NdCrOSe2 in C2/m, at a temperature of 300 K
functional: ML-r²SCAN
tunnelling percent of conductivity: 2.0

Lu2GaRhO6 in Pnma
functional: ML-r²SCAN
elastic constant (C12): 164 GPa

K4LaNp3O12 in C2/m
functional: ML-r2SCAN+U shifted to the HSE06 gap
refractive index at 589 nm (along c): 2.07

CuTaWO7 in C2/m, (31-1) slab
functional: ML-r2SCAN+rVV10
tensile surface stress averaged over directions: 1.19 N/m

KVC2N4 in P6_3mc
functional: ML-r²SCAN
widest phonon gap: 811 cm-1

RbK2ZrF7 in Cm
functional: ML-r2SCAN shifted to the HSE06 gap
refractive index at 589 nm (along c): 1.42

KYTe2 in P6_3/mmc, (10-10) slab, from the bulk band edges
functional: ML-HSE06
electron affinity: 2.82 eV

NaSmS2 in R-3m, at a temperature of 300 K
functional: ML-r2SCAN+rVV10
median speed (heat carriers): 2.37 km/s

Li4CaCrO6 in C2
functional: ML-r2SCAN+U
hole density of states mass: 5.4 m_e

Fe3CoNiF13 in Cc
functional: ML-r2SCAN+U
largest spin moment within a sphere: 4.01 μB

In0.3125Al0.6875P/ZnSe0.8125Te0.1875 on GaAs(001)
functional: ML-HSE06 with spin–orbit coupling
predicted second layer's gap: 2.00 eV

DyMn4B4 in P4_2/nmc
functional: ML-r²SCAN
elastic constant (C33): 318 GPa

BaSi4O9 in P-6c2, Fe incorporated on the Si sublattice (FeSi), under the most favorable growth conditions for the defect
functional: ML-r2SCAN with HSE06 band edges
remark: further charges may be stable
formation energy with Fermi level at valence band top (charge +1): 0.05 eV

K2AgHg2PdO4 in I4mm
functional: ML-r²SCAN
predicted band gap with spin-orbit coupling: 0.02 eV

K3MnCrO8 in P1
functional: ML-r²SCAN
reflectance below the gap: 0.079

Bi2O2(SeO4) in C2/c, (001) slab
functional: ML-r²SCAN
predicted gap at face: 2.87 eV